# ML estimates (not first-principles results)

Compound  Space group  System  Functional  Enthalpy of solution from the pure element [eV]
cubic chromium (Cr)  Im-3m, No. 229  dilute Y solute  ML-r2SCAN  3.23
tetragonal indium (In)  I4/mmm, No. 139  dilute Y solute  ML-r2SCAN  -1.50
W  Pm-3n  dilute Sc solute  ML-r2SCAN  0.52
fcc copper  -  dilute Sn solute  ML-r2SCAN  0.53